Estimated by a model fitted to DFT

crystal  space group  system  method  result
monoclinic HfO2  P21/c  vacancy of O next to interstitial Cu  ML-estimated DFT-HSE06  association energy (V_O^{2+} + Cu_i^{+} ⇌ (V_O-Cu_i)^{3+}, > 0 is attractive) 0.26 eV
4H-carborundum  -  N_C-Cl_Si  ML-predicted DFT-HSE06  association energy (Cl_Si^{2-} + N_C^{+} ⇌ (Cl_Si-N_C)^{-}, > 0 is attractive) 2.48 eV
diamond cubic elemental silicon  -  Cu_i-Au_Si  ML-predicted DFT-HSE06  association energy (Au_Si^{-} + Cu_i^{+} ⇌ (Au_Si-Cu_i)^{0}, > 0 is attractive) 0.87 eV
theta-Al2O3  C2/m  C on O's site next to interstitial Co  surrogate DFT-HSE06  association energy (C_O^{0} + Co_i^{+} ⇌ (C_O-Co_i)^{+}, > 0 is attractive) 1.41 eV
wurtzite gallium(III) nitride  P63mc  N_i-Cl_i  ML-DFT-HSE06  association energy (neutral defects, > 0 is attractive) 1.7 eV
monoclinic ordered Hf0.5Zr0.5O2  Pc  N_i-Al_Hf, an ordered alloy  ML-DFT-HSE06  association energy (Al_Hf^{-} + N_i^{3+} ⇌ (Al_Hf-N_i)^{2+}, > 0 is attractive) 2.26 eV